Estimates from a network trained on simulations for real and hypothetical materials

When La3Mg2HgSe3S6 in P-1 is calculated with an ML model of an optimally tuned hybrid with spin-orbit coupling, the estimated electronic band gap is 1.7 eV. We ran ML-r2SCAN on orthorhombic HfTi2C (hafnium titanium carbide) in No. 65 and found that its B0 is 139 GPa. We ran ML-r2SCAN on a (21-30) slab of hexagonal WMnC2 (tungsten manganese carbide) in No. 186 and found that its surface energy γ is 2.9 J m-2. When glassy Zr0.77Sr0.23Ox is calculated with ML-r2SCAN+rVV10 (remark: a learned potential made the glass), the E-modulus is 111 GPa. When monoclinic lanthanum orthoarsenate in No. 14 is calculated with ML-DD-r2SCANH with spin-orbit coupling, the estimated electronic band gap is 7.8 eV. We ran ML-HSE06+SOC on the junction between Al0.3125In0.6875As and In0.6875Al0.3125As0.0625P0.9375, (001) orientation, at the in-plane lattice constant of GaSb (remark: this method failed a lab check) and found that its conduction band discontinuity ΔEc (positive if higher in In0.6875Al0.3125As0.0625P0.9375) is 0.4 eV. When hexagonal Na3Nb7O19 (sodium niobium oxide) in No. 176 is calculated with ML-r2SCAN, the static εr is 78. We ran ML-r2SCAN on amorphous Co64Na27Ta9 (remark: a learned potential made the glass; the modulus is about 15% above a fully relaxed glass's) and found that its E-modulus is 58 GPa.